ML estimates (not calculations)

Task: estimate the ML-r²SCAN result for monoclinic Ba2C2Sn2N in C2/m, no. 12.
Answer: bare Drude plasma energy 3.17 eV

Q: What does ML-r²SCAN give for TiNb4In3Mo in C2?
A: The interband contribution to ε2 at 1 eV is 41.5.

Task: estimate the ML-r2SCAN+U result for CsCeNb2O7 in P4/mmm.
Answer: phonon free energy at 1000 K -273 meV/atom

Q: What does ML-r²SCAN give for PdTi2S4 in C2/m?
A: The average sound speed v_avg is 3.25 km s⁻¹.

Task: estimate the ML-r²SCAN result for a-Fe-Co-Y (29 at.% Co and 10 at.% Y, balance Fe) (remark: a learned potential made the glass).
Answer: average bond length d_avg 2.667 Å

Q: What does ML-r2SCANh give for cubic K7VO6 in P213, no. 198?
A: The estimated smallest direct band-gap energy Eg,dir is 3.18 eV.

Q: What does ML-r²SCAN give for rhombohedral Sr3LaMg8 in R3m, no. 160?
A: The interband contribution to ε2 at 0.75 eV is 65.

Q: What does ML-r2SCAN+rVV10 give for triclinic C6H6NaLiO7 in P-1, no. 2?
A: The negative ratio of transverse to axial strain is 0.291.